Approximate values from a learned model for real and hypothetical materials (not simulated directly)

At the ML-r2SCAN+rVV10 level, the LiTa₂AgBi₄Se₁₂(001) surface (space group C2/m) shows an ionization potential of 5.56 eV.
According to ML-HSE06 hybrid DFT, CsZnIn₂P₃ (space group Ama2) has an estimated band gap of 1.18 eV.
At the ML-r2SCAN meta-GGA level, Sr₂LaInSnO₃ (space group P4/nmm) shows an estimated band gap of 0.00 eV.
At the ML-r2SCAN meta-GGA level, CuGa₂PN₄ (space group I4̄) shows a shear modulus of 114 GPa.
According to ML-r2SCAN+rVV10, amorphous SnGeLuZrOx (Sn:Ge:Lu:Zr = 49:41:6:4) (remark: a learned potential made the glass) has a density of 5.76 g/cm³.
At the ML-r2SCAN meta-GGA level, Ag₂TiO₃ (space group P2₁2₁2₁) shows a hole mass of 2.60 m_e.
At the ML-RPBE level, the (113) surface of HfZr2C2 (space group Fddd) shows an adsorption energy of CO by RPBE of -3.28 eV.
At the ML-r2SCAN+rVV10 level, C₂H₆MnS₆P₂ (space group P1̄) shows an estimated band gap of 2.23 eV.